Surrogate-model predictions

[surrogate r2SCAN+rVV10] P63mc CdSe(0001)B on P-3c1 Mg4Ta2O9(0001): work of separation W_sep = 0.7 J/m2
[surrogate r2SCAN+rVV10] Li(110)/HoHg(110) interface: work of separation W_sep = 1.5 J/m2
[surrogate r2SCAN+rVV10] TaRu(101)/GaSe(0001) (P63/mmc) interface (remark: this method failed a lab check: work of separation): work of separation W_sep = 0.9 J/m2
[surrogate r2SCAN+rVV10] I4/mmm TiAl3(001) on R-3m Bi(0001): work of separation W_sep = 1.3 J/m2
[surrogate r2SCAN+rVV10] Zr(0001)/BaMoO3(100) interface: work of separation W_sep = 3.7 J/m2
[surrogate r2SCAN+rVV10] Zr5Te4(100)/Mo(110) interface: work of separation W_sep = 1.9 J/m2
[surrogate r2SCAN+rVV10] P63/mmc Tm(0001) on P6/mmm TaB2(0001): work of separation W_sep = 4.8 J/m2
[surrogate r2SCAN+rVV10] Nd(0001)/YCu5(10-10) interface: work of separation W_sep = 2.3 J/m2
[surrogate r2SCAN+rVV10] SrTl(100)/Zn(0001) interface: work of separation W_sep = 1.4 J/m2
[surrogate r2SCAN+rVV10] I4/mmm Rb2HgO2(101) on Pnnm CaBr2(110): work of separation W_sep = 0.2 J/m2
[surrogate r2SCAN+rVV10] Ti2GaC(0001)/rhombohedral Al2O3(0001) interface (remark: this method failed a lab check: work of separation): work of separation W_sep = 2 J/m2
[surrogate r2SCAN+rVV10] Ti2GaN(0001)/LaRu2(100) interface: work of separation W_sep = 4.1 J/m2